Machine-learning estimates, not calculations

A nearest-neighbor pair of interstitial nitrogen and yttrium in place of one gallium atom in wurtzite GaN was studied in ML-predicted HSE06, where its association energy for Y_Ga(0) + N_i(-1) → Y_Ga–N_i(-1) equals 0.52 eV.
The nearest-neighbour pair of Re substituting for In and the Ga vacancy in crystalline InGaZnO4, with Ga and Zn ordered in rows was studied in surrogate HSE06, where its energy lowering upon pairing, Re_In(+3) + v_Ga(0) → Re_In–v_Ga(+3) equals 0.8 eV.
A complex of Ca on the Hf site and Ge replacing a Hf atom in HfZrO4 in Pc (an ordered alloy) was studied in estimated HSE06, where its pair binding energy for a Fermi level at the conduction band's bottom equals -0.36 eV.
An extra Co atom between lattice sites as a nearest neighbour of an interstitial H atom in zinc-blende GaSb was studied in ML-predicted HSE06 (remark: shallow levels aren't counted), where its (+2/0) level measured from the valence band maximum equals 0.11 eV.
Within ML-HSE06, a complex of Cd on the Cu site and substitutional Mg on the Cu sublattice in cuprite (Cu2O) is found to have a binding energy (positive if they attract) (between neutral defects) of 0.68 eV.
The P_O substitutional defect and the Mn_Hf substitutional defect side by side in polar orthorhombic HfO2 in Pca21 was studied in surrogate HSE06 (remark: shallow levels aren't counted), where its E_C − ε(+2/+1) equals 3.33 eV.
The Si_Zr substitutional defect in the first coordination shell of a single In atom replacing Zr in monoclinic ZrO2 was studied in ML-estimated HSE06, where its binding energy at E_F = mid-gap equals 0.37 eV.
Within ML-estimated HSE06, the interstitial S atom in charge state +2 in orthorhombic YF3 is found to have a hopping barrier for long-range diffusion of 1.2 eV.
Within ML-estimated HSE06, Si on Ga's site next to Si on O's site in monoclinic Ga2O3 is found to have a fixed-charge binding energy for Si_Ga(+1) + Si_O(0) → Si_Ga–Si_O(+1) of 0.27 eV.
A complex of a carbon atom occupying a tin site and copper substituting for tin in litharge-type SnO was studied in ML-estimated HSE06, where its charge-neutral pair binding energy equals 0.6 eV.
Within ML-HSE06, a complex of Mn in place of one In atom and Y substituting for In in zinc-blende InP in F-43m (remark: shallow levels aren't counted) is found to have a location of ε(+1/0) above the valence band edge of 0.23 eV.
Within ML-HSE06, Ag on Hf's site next to Al on Hf's site in hafnon (HfSiO4) (remark: shallow levels aren't counted) is found to have a depth of the -1/-2 level below the CBM of 5.91 eV.
The nearest-neighbour configuration of Te at a site normally held by C and a single Na interstitial in C in Fd-3m was studied in surrogate HSE06, where its binding energy in the neutral charge state equals 1.31 eV.
Fe substituting for Ge next to Sb at a Ge site in tetragonal GeO2 was studied in ML-predicted HSE06 (remark: shallow levels aren't counted), where its +1/0 charge-state transition energy above the VBM equals 1.01 eV.
O at a site normally held by C as a nearest neighbour of the Co_i defect in 4H-SiC was studied in estimated HSE06, where its charge-neutral pair binding energy equals 1.46 eV.
Within surrogate HSE06, one Hf atom in place of a host Zn atom in the first coordination shell of Ti substituting for Zn in zinc-blende ZnTe (remark: shallow levels aren't counted) is found to have a location of ε(+1/0) above the valence band edge of 1.5 eV.
The 1NN complex of Mn occupying one Mg site with B occupying one Mg site in rock-salt MgO was studied in estimated HSE06, where its charge-conserving binding energy for B_Mg(0) + Mn_Mg(-1) → B_Mg–Mn_Mg(-1) equals 1.61 eV.
Within estimated HSE06, a complex of S occupying one O site and one C atom in place of a host Be atom at nearest-neighbour separation in bromellite (BeO) is found to have a binding energy when E_F lies at mid-gap of 1.57 eV.
The nearest-neighbour pair of the Ru_Si substitutional defect and the C-on-Si substitution in diamond cubic Si in Fd-3m was studied in ML-HSE06, where its binding energy for E_F pinned at the conduction band's bottom equals 0.55 eV.
Within ML-estimated HSE06, a C atom at an interstitial site beside Hf on the Ti site in rutile TiO2 (remark: shallow levels aren't counted) is found to have an energy of the +1/0 transition above the valence band top of 2.66 eV.
Lu on Sr's site next to Re on Sr's site in tetragonal SrTiO3 was studied in estimated HSE06, where its binding energy (positive if they attract) (Lu_Sr(+1) + Re_Sr(+2) → Lu_Sr–Re_Sr(+3)) equals -0.05 eV.
Within surrogate r2SCAN, the +2 state of Cr interstitial in fluorite CaF2 is found to have an activation energy for migration of 1.81 eV.
The nearest-neighbour pair of a single Nb atom replacing Si and a single P atom replacing O in orthorhombic Si2N2O was studied in ML-predicted HSE06 (remark: shallow levels aren't counted), where its +3/+2 level, VBM-referenced equals 0.15 eV.
S on interstitial sites with charge -2 in ZnSe (zinc-blende) was studied in estimated r2SCAN, where its diffusion barrier equals 0.97 eV.